ML estimates (not simulated directly)

Mo8Pd2Au (P-6m2, hexagonal) by ML-r²SCAN -> reflectivity (450 nm) 61.0 %